Within ML-r²SCAN with HSE06 band edges, Hf4CuSi4 deposited on SiGe(110) (remark: this method failed a lab check) is found to have an n-type Schottky barrier of 0.6 eV.
Within ML-r²SCAN with HSE06 band edges, F on O's site in Sr3Ga2O6 (I4/mmm) (remark: further charges may be stable) is found to have a (0/+1) level relative to the valence band maximum of 2.8 eV.
Within ML-DD-RSH-CAM, the P vacancy in LaSiP3 (P-1) (remark: further charges may be stable) is found to have a (-1/0) level relative to the valence band maximum of 1.1 eV.
Within ML-HSE06 + spin-orbit coupling, the InSb/GaSb0.9375As0.0625 heterojunction, (001) orientation, at the in-plane lattice constant of InP0.4375Sb0.5625 (remark: this method failed a lab check) is found to have a valence band discontinuity ΔEv (positive if higher in the first layer) of 0.1 eV.
Within ML-r²SCAN, CaMn4B (P6/mmm) is found to have a bulk modulus B of 68 GPa.
Within ML-r²SCAN+rVV10, Tl2AgAsSe4 (P1) (at 300 K) is found to have a κL (isotopically pure) of 0.27 W m⁻¹ K⁻¹.
Copper dissolved at low concentration in La (P6/mmm) was studied in ML-r²SCAN, where its impurity solution energy relative to its pure element equals 0.4 eV.
Ta/Mg site exchange in Y3Mg3Ta3MoN2 (P4mm) (charge: 0) was studied in ML-r²SCAN, where its ΔE for site exchange of a nearby atom pair equals 1.4 eV.